Estimated by a model fitted to DFT

scheelite-type SrZnF4(101) with a hexagonal Ru(10-10) overlayer / ML-estimated r2SCAN+rVV10 (remark: this method failed a lab check: work of separation) / work of separation: 1.29 J/m²
Tl(0001) on K-ended KMgF3(001) (cubic perovskite structure) / ML-estimated r2SCAN+rVV10 (remark: this method failed a lab check: a work of adhesion's change between two substrates) / work of separation: 0.25 J/m²
Pm-3m HfRu(110) on P-3m1 HfS2(0001) / ML-estimated r2SCAN+rVV10 (remark: this method failed a lab check: work of separation) / work of separation: 1.72 J/m²
bcc Mo(110) with a WC-type ZrTe(10-11) overlayer / ML-estimated r2SCAN+rVV10 / work of separation: 3.39 J/m²
Cu3Au(111)/anti-CdI2-structured Nb2C(01−11) / ML-estimated r2SCAN+rVV10 (remark: this method has passed no lab check, and failed one on pairs that react) / work of separation: 3.05 J/m²
cubic Ba3SnO(100) with a monoclinic Ni3Sn4(001) overlayer / ML-estimated r2SCAN+rVV10 / work of separation: 1.55 J/m²
orthorhombic Ca2Sn(100) with a β-Ta2N(10-10) overlayer / ML-estimated r2SCAN+rVV10 (remark: this method failed a lab check: work of separation) / work of separation: 1.96 J/m²
Pm-3m Ti3AlC(100) on P4/mmm TaRu(101) / ML-estimated r2SCAN+rVV10 / work of separation: 4.29 J/m²
perovskite SrBiO3(10-1) with a cubic RuAl(100) overlayer / ML-estimated r2SCAN+rVV10 (remark: this method failed a lab check: work of separation) / work of separation: 3.23 J/m²
P63/mmc Ti3AlC2(0001) on I-42d MgGeP2(110) / ML-estimated r2SCAN+rVV10 (remark: this method failed a lab check: work of separation) / work of separation: 3.22 J/m²
cubic AlAs(110) with a half-Heusler YPtSb(110) overlayer / ML-estimated r2SCAN+rVV10 / work of separation: 1.19 J/m²
P63/mmc AuSn(10-10) on P4/mmm MnIr(110) / ML-estimated r2SCAN+rVV10 / work of separation: 2.67 J/m²
cubic Na2S(111) with a MoSi2-type TaNi2(001) overlayer / ML-estimated r2SCAN+rVV10 (remark: this method failed a lab check: work of separation) / work of separation: 0.81 J/m²
orthorhombic NiSi(001) with a fcc Pd(110) overlayer / ML-estimated r2SCAN+rVV10 / work of separation: 4.49 J/m²
Pt3Sn(111)/B-terminated aluminium diboride-structured YB2(0001) / ML-estimated r2SCAN+rVV10 (remark: this method has passed no lab check, and failed one on pairs that react) / work of separation: 4.01 J/m²
orthorhombic Sr2Si(100) with a cubic ZrMo2(111) overlayer / ML-estimated r2SCAN+rVV10 (remark: this method failed a lab check: work of separation) / work of separation: 2 J/m²
rhombohedral InSe(0001) with a tetragonal ZnP2(001) overlayer / ML-estimated r2SCAN+rVV10 / work of separation: 0.28 J/m²
I4/mcm W5Si3(100) on Cmcm TaB(010) / ML-estimated r2SCAN+rVV10 / work of separation: 3.52 J/m²
fcc Au(111) with a L12 Ni3Si(111) overlayer / ML-estimated r2SCAN+rVV10 / work of separation: 2.97 J/m²
Ag(001) on WO2(100) (tugarinovite structure) / ML-estimated r2SCAN+rVV10 (remark: this method has passed no lab check, and failed one on pairs that react) / work of separation: 1.15 J/m²
hexagonal perovskite Ba5Nb4O15(0001) with an orthorhombic ScAlN2(100) [wurtzite (11-20)] overlayer / ML-estimated r2SCAN+rVV10 / work of separation: 1.15 J/m²
rock-salt KH(110) with a tetragonal Sr2TiO4(001) overlayer / ML-estimated r2SCAN+rVV10 / work of separation: 0.49 J/m²
tetragonal Mo5Si3(100) with a cubic Ir(110) overlayer / ML-estimated r2SCAN+rVV10 / work of separation: 5.47 J/m²
trigonal SiO2(10-11) with a cubic LaSn3(100) overlayer / ML-estimated r2SCAN+rVV10 (remark: this method failed a lab check: work of separation) / work of separation: 2.21 J/m²
P63/mmc Nb4AlC3(0001) on Pm-3m CoGa(110) / ML-estimated r2SCAN+rVV10 / work of separation: 4.26 J/m²
tetragonal LaCuOS(001) with a pyrite-type CuS2(110) overlayer / ML-estimated r2SCAN+rVV10 (remark: this method failed a lab check: work of separation) / work of separation: 1.15 J/m²
F-43m CuI(100) on P-3m1 MgCl2(0001) / ML-estimated r2SCAN+rVV10 / work of separation: 0.16 J/m²
orthorhombic BaZnOS(010) with an orthorhombic NbB(001) overlayer / ML-estimated r2SCAN+rVV10 (remark: this method failed a lab check: work of separation) / work of separation: 1.05 J/m²
B2 TiTc(110) with an orthorhombic Ni3B(011) overlayer / ML-estimated r2SCAN+rVV10 / work of separation: 4.86 J/m²
rhombohedral AlF3(01-12) with a cubic Nb3Al2C(100) overlayer / ML-estimated r2SCAN+rVV10 (remark: this method failed a lab check: work of separation) / work of separation: 1.07 J/m²
orthorhombic Ta5B6(010) with a hexagonal Zn(10-10) overlayer / ML-estimated r2SCAN+rVV10 / work of separation: 3.19 J/m²
Pnma TlAgTe(100) on Pmc21 AlGaN2(100) [wurtzite (11-20)] / ML-estimated r2SCAN+rVV10 / work of separation: 0.67 J/m²